Machine-learning estimates, not calculations

germanium, As on Ge's site next to Te on Ge's site
functional: ML-predicted HSE06
binding energy (attraction positive) for As_Ge(+1) + Te_Ge(+2) + 2 e⁻ → As_Ge–Te_Ge(+1): 0.29 eV

low quartz (SiO2), Al on the Si sublattice with N on the O sublattice as its nearest neighbour
functional: estimated HSE06
defect-pair binding energy for Al_Si(0) + N_O(+1) → Al_Si–N_O(+1): 1.93 eV

monoclinic ZrO2, Ba_Zr-C_O pair
functional: ML-estimated HSE06
binding energy (positive if they attract) (Ba_Zr(-2) + C_O(-2) → Ba_Zr–C_O(-4)): -1.47 eV

zinc-blende GaAs, complex of W substituting for Ga and an extra, interstitial C atom
functional: surrogate HSE06
binding energy for E_F pinned at the conduction band's bottom: 1.18 eV